Output of a DFT surrogate for real and hypothetical materials (not calculations).

Crystal; Method; Remark; Effective work function [eV]
HfO2 covered by crystalline Ta3Zr; ML-r2SCAN; "a learned potential made the glass; this method failed a lab check"; 3.68
HfO2 covered by crystalline W3ScN4, with 4.5 interfacial O atoms per nm²; ML-r2SCAN; "a learned potential made the glass; this method failed a lab check"; 4.54
crystalline Mo3VN4 on amorphous Al2O3; ML-r2SCAN; "a learned potential made the glass; this method failed a lab check"; 3.75
HfO2 covered by SrHf; ML-r2SCAN; "a learned potential made the glass; this method failed a lab check"; 3.26
crystalline CaC on amorphous ZrO2 with 2 O/nm² between them; ML-r2SCAN; "a learned potential made the glass; this method failed a lab check"; 3.53
Al2O3 covered by largely disordered CdTc; ML-r2SCAN; "a learned potential made the glass; this method failed a lab check"; 4.02
HfO2 covered by Ba3V; ML-r2SCAN; "a learned potential made the glass; this method failed a lab check"; 3.26
HfO2 covered by crystalline Zr3MoBe4; ML-r2SCAN; "a learned potential made the glass; this method failed a lab check"; 3.58